Rough figures, taken from calculations and perturbed at random

[approximate HSE06] hafnon, HfSiO4, B at a site normally held by Si paired with one Ti atom in place of a host Hf atom at nearest-neighbour distance (remark: the host may rearrange around B_Si–Ti_Hf(+1); the host may rearrange around B_Si–Ti_Hf(+2)): +2/+1 charge-state transition energy above the VBM = -0.14 eV
[approximate HSE06] HfZrO4 (space group Pc), W on the Hf sublattice in the first coordination shell of La substituting for Zr, an ordered alloy: transition level above valence band (+1/0) = 3.48 eV
[approximate HSE06] cubic Sc2O3 (space group Ia-3), fluorine in place of one oxygen atom next to a vacancy on the oxygen site: binding energy of the pair in charge state -3 = 0.32 eV
[approximate HSE06] wurtzite GaN, nearest-neighbour pair of a single As atom replacing N and N at an interstitial site: binding energy associated with As_N(0) + N_i(0) → As_N–N_i(0) = -0.49 eV
[approximate r2SCAN] wurtzite BeO, N_O–V_O complex carrying total charge +1: migration energy (within the (0 0 1) plane) = 2.77 eV
[approximate HSE06] α-quartz SiO2, C substituting for O beside a C atom occupying an O site (remark: C_O–C_O(-2) has rearranged away from the named sites; C_O–C_O(-4) may not be converged): -2/-4 charge-state transition energy above the VBM = 7.84 eV
[approximate HSE06] Si-I, B_Si substitution next to a C_i interstitial: (+1/0) level measured from the valence band maximum = 0.26 eV
[approximate HSE06] fluorite CaF2, O_F-F_i pair (remark: O_F–F_i(-2) is lower with its parts further apart): binding energy (positive if they attract) (Fermi level at the conduction band's bottom) = -0.43 eV
[approximate HSE06] zinc-blende GaAs (space group F-43m), As on Ga's site next to C on As's site: fixed-charge binding energy (q = 0) = 0.24 eV
[approximate HSE06] polar orthorhombic HfO2, Ta atom occupying a Hf site next to an Y_Hf substitution (remark: some electrons of Ta_Hf–Y_Hf(-6) may be the host's own; Ta_Hf–Y_Hf(-6) may not be converged; some electrons of Ta_Hf(-5) may be the host's own; Ta_Hf(-5) may not be converged): binding energy (positive if they attract) (Fermi level at the conduction band's bottom) = -0.29 eV
[approximate HSE06] diamond, Mg on C's site next to interstitial C (remark: Mg_C–C_i(+1) has rearranged away from the named sites): E(+1/-1) − E_VBM = 3.12 eV
[approximate HSE06] β-Ga2O3 (space group C2/m), Al on Ga's site next to Li on Ga's site: binding energy for all-neutral constituents = -0.09 eV